Approximate values: calculated results with some random noise added.

Approximate r2SCAN meta-GGA predicts the unrelaxed W$_{sep}$ for Rh$_{3}$Ru/amorphous ZrO$_{2}$ (remark: a learned potential made the glass) to be about 2.14 J m⁻².
Applied to In substituting for Hf next to a H interstitial defect in monoclinic hafnium oxide, approximate HSE06 hybrid DFT gives the metastable acceptor ionization energy (0/-1) as about 5.75 eV.
Entry for Al interstitial migration in ordered crystalline IGZO (P2/m, triply positive) (remark: r2SCAN's barrier changed by +0.46 eV from the smaller supercell to the larger, so it may not be converged in the cell's size; In r2SCAN a form with the displaced host atom further from the guest, or the host further rearranged, lies up to 0.2 eV below the lowest compact form): approximate r2SCAN meta-GGA upper limit of the migration energy for three-dimensional diffusion = about 2.49 eV.
When SiC(110) (F$\bar{4}$3m) grown on PbTi$_{3}$O$_{7}$(100) is treated with approximate r2SCAN+rVV10 with HSE06 band edges, the valence band lineup (film measured from the substrate) is about 0.81 eV.
Approximate HSE06 hybrid DFT predicts the metastable (0/-1) defect level below the bottom of the conduction band for B substituting for Be in wurtzite beryllium oxide (P6$_{3}$mc) to be about 2.9 eV.
